Surrogate-model predictions

According to ML-r2SCAN+rVV10, I4/mmm HfH2(112) on Pnnm FeP2(010) (remark: this method failed a lab check: work of separation) has a W_sep of 2.47 J/m².
According to ML-r2SCAN+rVV10, Y (0001) on a V-terminated V3Si (001) substrate (remark: this method has passed no lab check, and failed one on pairs that react) has a W_sep of 3.06 J/m².